Calculated results with some random noise added

{"compound": "4H-SiC", "system": "vacancy on the Si sublattice and the P-on-Si substitution side by side", "method": "approximate HSE06", "remark": "P_Si–v_Si can rearrange into a lower defect", "ε(-2/-3) − E_V [eV]": 2.84}
{"compound": "monoclinic ZrO2", "system": "lanthanum replacing a zirconium atom paired with silicon on the zirconium site", "method": "approximate HSE06", "remark": "the host may rearrange around La_Zr–Si_Zr(+1)", "+1/0 level relative to the VBM [eV]": 0.5}
{"compound": "crystalline InGaZnO4, with Ga and Zn ordered in rows", "system": "Ga occupying one Zn site adjacent to the V_In defect", "method": "approximate HSE06", "remark": "the host may rearrange around Ga_Zn–v_In(+1); Ga_Zn–v_In can rearrange into a lower defect", "location of ε(+1/-1) above the valence band edge [eV]": 1.29}
{"compound": "α-quartz SiO2", "system": "first-neighbour pair formed by Zr on the Si sublattice and a vacancy on the Si sublattice", "method": "approximate HSE06", "remark": "Zr_Si–v_Si(-2) can rearrange into a lower defect; Zr_Si–v_Si(-2) may not be converged; Zr_Si–v_Si(-4) can rearrange into a lower defect; Zr_Si–v_Si(-4) has rearranged away from the named sites; Zr_Si–v_Si(-4) may not be converged; Zr_Si–v_Si can rearrange into a lower defect", "(-2/-4) level measured from the valence band maximum [eV]": 5.9}
{"compound": "cubic BAs", "system": "first-neighbour pair formed by C on the As sublattice and a single B vacancy", "method": "approximate HSE06", "ε(-1/-2) referenced to the valence band edge [eV]": 1.03}
{"compound": "ferroelectric orthorhombic HfO2", "system": "Zr at a site normally held by Hf paired with a single O vacancy at nearest-neighbour distance", "method": "approximate HSE06", "transition level above valence band (+2/+1) [eV]": 3}
{"compound": "rutile GeO2", "system": "substitutional As on the Ge sublattice paired with a N atom occupying an O site", "method": "approximate HSE06", "remark": "As_Ge–N_O(+6) may not be converged; As_Ge–N_O(+4) has rearranged away from the named sites; As_Ge–N_O(+4) may not be converged; the host may rearrange around As_Ge–N_O(+6)", "ε(+6/+4) referenced to the valence band edge [eV]": -0.26}
{"compound": "w-AlN", "system": "C_N substitution next to oxygen substituting for nitrogen", "method": "approximate HSE06", "transition level above valence band (+2/+1) [eV]": 0.03}
{"compound": "bixbyite In2O3", "system": "Mo_In-N_O complex", "method": "approximate HSE06", "remark": "the host may rearrange around Mo_In–N_O(+7); Mo_In–N_O(+7) may not be converged; the host may rearrange around Mo_In–N_O(+4)", "transition level above valence band (+7/+4) [eV]": 0.72}
{"compound": "hafnon (HfSiO4)", "system": "N on O's site", "method": "approximate HSE06", "thermodynamic charge transition level (0/-1) from the valence band [eV]": 2.79}
{"compound": "zinc-blende ZnS", "system": "Zn vacancy", "method": "approximate HSE06", "remark": "the host may rearrange around v_Zn(+1)", "location of ε(+1/0) above the valence band edge [eV]": 0.59}
{"compound": "BN", "space_group": "F-43m", "system": "nearest-neighbor pair of a missing boron atom and sulfur substituting for nitrogen", "method": "approximate HSE06", "remark": "S_N–v_B(0) has rearranged away from the named sites", "location of ε(+1/0) above the valence band edge [eV]": 0.46}